Q: What does ML-DFT (r2SCAN) give for an amorphous SiO2/HfO2 gate stack with 75% Gd–25% Pa oxide dipole layer (remark: a learned potential made the glass; this method failed a lab check; the HfO2 is largely crystalline)?
A: The ΔVt is -0.30 V.